Machine-learning estimates, not calculations

With estimated r2SCAN+rVV10, we obtain for α-Co2Si(100)/cubic Mo3Ga(110) an ideal work of separation of 5.4 J/m^2.
With estimated r2SCAN+rVV10, we obtain for cubic HfRu(110)/hexagonal Mo2GaC(10-10) an ideal work of separation of 2.8 J/m^2.
Calculations on Ca(001) deposited on MoSi-ended Mo3Si(001) with estimated r2SCAN+rVV10 (remark: this method has passed no lab check, and failed one on pairs that react) yield an ideal work of separation of 2.2 J/m^2.
With estimated r2SCAN+rVV10, we obtain for tetragonal Sn(100)/tetragonal AlGaAs2(100) [zincblende (110)] (remark: this method failed a lab check: work of separation) an ideal work of separation of 0.8 J/m^2.
Calculations on tetragonal MoSi2(101)/tetragonal BaNb4O6(001) with estimated r2SCAN+rVV10 yield an ideal work of separation of 1.5 J/m^2.
Calculations on Mo(110) on VSi-ended V3Si(001) (A15 structure) with estimated r2SCAN+rVV10 (remark: this method has passed no lab check, and failed one on pairs that react) yield an ideal work of separation of 5.1 J/m^2.
With estimated r2SCAN+rVV10, we obtain for hexagonal SrPd5(0001)/CsCl-type HoRh(111) an ideal work of separation of 3.7 J/m^2.
Calculations on cubic ZrRu(111)/orthorhombic MoO3(100) with estimated r2SCAN+rVV10 (remark: this method failed a lab check: work of separation) yield an ideal work of separation of 4 J/m^2.
Calculations on full-Heusler Co2FeAl(110)/cubic LaS(100) with estimated r2SCAN+rVV10 yield an ideal work of separation of 1.9 J/m^2.
Calculations on P-421c Pd4Se(100) on Fm-3m MgSe(100) with estimated r2SCAN+rVV10 (remark: this method failed a lab check: work of separation) yield an ideal work of separation of 1.6 J/m^2.
Calculations on orthorhombic Cu3Sn(100)/hexagonal Zn(0001) with estimated r2SCAN+rVV10 yield an ideal work of separation of 1.6 J/m^2.
With estimated r2SCAN+rVV10, we obtain for monoclinic TaTe2(20-1)/rhombohedral BaGeF6(01-12) (remark: this method failed a lab check: work of separation) an ideal work of separation of 0.2 J/m^2.